Crystal	Symmetry	Functional	Result
AcLaBi4I2O8	P-62m	ML-r2SCAN shifted to the HSE06 gap with spin–orbit coupling	n_c(589 nm) 2.60
intermetallic IrAuCu2	P4/mmm, no. 123	ML-DFT-r2SCAN	stiffness coefficient c13 177 GPa